Within ML-r2SCAN, amorphous W₀.₅₆Ni₀.₃₁P₀.₁₃ (remark: a learned potential made the glass) is found to have a mass density ρ_m of 15.13 g cm⁻³.

Within an ML model of a dielectric-dependent hybrid with spin–orbit coupling, the Ba₀.₅Sr₀.₅Ti₀.₅Ge₀.₅O₃/LaScO₃ interface, pseudomorphic on SrTiO₃(001) (remark: this method failed a lab check) is found to have a VBO (Ba₀.₅Sr₀.₅Ti₀.₅Ge₀.₅O₃ − LaScO₃) of -0.04 eV.

Within ML-r2SCAN, Rb₂CdGeSe₄ in I4̄2m, no. 121 is found to have a high-frequency dielectric constant ε_∞ (r2SCAN) of 4.89.

Within ML-r2SCAN, the Na₂Al₂Cu₂SiSe₅(213̄4) surface in R3, no. 146 is found to have an ionization energy of 4.48 eV.

Within ML-r2SCAN+rVV10, a (010)-oriented surface of Na₃SbSe₄ (sodium tetraselenoantimonate) in Pmn2₁, no. 31 is found to have an ionization energy of 5.28 eV.

Within ML-r2SCAN+rVV10, P and Se on each other's sites in Sr2P2Se6 in P21/c (charge: 0) is found to have a ΔE for site exchange of a nearby atom pair of 3.76 eV.

Hf₂Ti₆Al₃ZnC₄ in P6₃/mmc, no. 194 was studied in ML-r2SCAN, where its orientation-averaged linear expansion coefficient α(300 K) equals 7.2 ppm/°C.

the Si (100)/AuGa interface was studied in ML-r2SCAN with HSE06 band edges (remark: this method failed a lab check), where its Schottky barrier to the conduction band equals 0.67 eV.